Learned estimates of DFT results for possibly hypothetical materials (not first-principles results).

ML-r²SCAN run on Ti8Nb2CrSb5 (I422), (001) surface finished: surface energy σ = 1.50 J m-2
ML-r²SCAN and r²SCAN+rVV10 run on triclinic CuGa₇PSe₁₆Tl₇ (P-1) finished: high-frequency relative permittivity = 8.02
ML-r²SCAN run on rhombohedral AsC₃Ga₅ (R32) finished: static εr = 22.5
ML-r²SCAN run on amorphous Zr62La20Ti18 oxide (remark: a learned potential made the glass) finished: low-frequency dielectric constant = 24.5